Machine-learning estimates, not calculations

[ML-estimated HSE06] α-Al2O3, Y at a site normally held by Al next to Li at a site normally held by Al (remark: shallow levels aren't counted): energy of the 0/-1 transition above the valence band top = 1.4 eV